Machine-learning estimates for known or invented materials (not first-principles results):

With ML-r2SCAN meta-GGA, we obtain for Ca2AuN (#63) a zero-point vibrational energy (ZPVE) of 37.4 meV/atom.
With ML-r2SCAN meta-GGA, we obtain for Mg4Zr2In5 (#10) a smallest principal Drude plasma energy ħω_p of 2.94 eV.
With ML-r2SCAN meta-GGA, we obtain for Y4Ga2Sn5 (#10) a minimum plasma energy ħω_p of 2.78 eV.
With ML-r2SCAN meta-GGA, we obtain for Fe3Si5W3 (#12) a magnetic moment per atom of 0.001 μB per atom.